Task: estimate the ML-DFT-r2SCAN result for Ta$_{5}$Os$_{5}$Mo$_{2}$ (C2/m).
Answer: compression modulus 296 GPa

Q: What does ML-DFT-r2SCAN give for the neodymium rhodium phosphide NdRh2P2 (No. 129)?
A: The compression modulus is 168 GPa.

Q: What does ML-r2SCAN+rVV10 give for CoGeS$_{3}$ (I4$_{1}$/amd)?
A: The compression modulus is 40.2 GPa.

Task: estimate the ML-r2SCAN+rVV10 result for ZnC$_{4}$H$_{2}$O$_{4}$·2H$_{2}$O (P2$_{1}$/c).
Answer: compression modulus 38.8 GPa

Task: estimate the ML-DFT-r2SCAN result for GaCu3 (P63/mmc).
Answer: compression modulus 147 GPa

Task: estimate the ML-DFT-r2SCAN result for BaCaMg2Co (P4/mmm).
Answer: compression modulus 31.0 GPa

Q: What does ML-DFT-r2SCAN give for V$_{4}$NiMoS$_{2}$ (P4/mmm)?
A: The compression modulus is 170 GPa.

Q: What does ML-DFT-r2SCAN give for Sr$_{5}$Be$_{2}$S$_{7}$ (Cc)?
A: The compression modulus is 49.6 GPa.

Task: estimate the ML-DFT-r2SCAN result for Ag$_{8}$Hg$_{3}$MnTi$_{4}$O$_{16}$ (Imm2).
Answer: compression modulus 103 GPa

Q: What does ML-DFT-r2SCAN give for Ca2Ba2ThGe3O12 (I41/acd)?
A: The compression modulus is 116 GPa.

Q: What does ML-DFT-r2SCAN give for YNi4Pd8 (I4/mmm)?
A: The compression modulus is 164 GPa.

Task: estimate the ML-DFT-r2SCAN result for Sr3ScZn4Cd (Cmmm).
Answer: compression modulus 36.4 GPa

Q: What does ML-DFT-r2SCAN give for Zn$_{2}$WMoN$_{4}$ (Pm)?
A: The compression modulus is 249 GPa.

Q: What does ML-DFT-r2SCAN give for NbNiP$_{2}$ (P6$_{3}$/mmc)?
A: The compression modulus is 186 GPa.

Q: What does ML-DFT-r2SCAN give for RhCaSn$_{4}$ (P4/mmm)?
A: The compression modulus is 69 GPa.

Q: What does ML-DFT-r2SCAN give for CaMg$_{2}$Co$_{6}$Ir$_{9}$ (P4/mmm)?
A: The compression modulus is 194 GPa.